Predictions of a model fitted to DFT for possibly hypothetical materials (not first-principles results).

ZnxMg1−xSe (x = 0.875)/GaAs heterojunction on InP(001) by ML-HSE06 + spin-orbit coupling (remark: this method failed a lab check) → Ev(first layer) - Ev(second layer) -1.02 eV
InxGa1−xAs (x = 0.875)/InxAl1−xAs (x = 0.1875) heterojunction on InP(001) by ML-HSE06 + spin-orbit coupling (remark: this method failed a lab check) → Ev(first layer) - Ev(second layer) 0.44 eV
InAs/In0.8125Ga0.1875As0.625P0.375 heterojunction on InP(001) by ML-HSE06 + spin-orbit coupling (remark: this method failed a lab check) → Ev(first layer) - Ev(second layer) 0.26 eV
InP0.8125Sb0.1875/In0.5Al0.5P0.5Sb0.5 on GaSb(001) by ML-HSE06 + spin-orbit coupling (remark: this method failed a lab check) → Ev(first layer) - Ev(second layer) -0.05 eV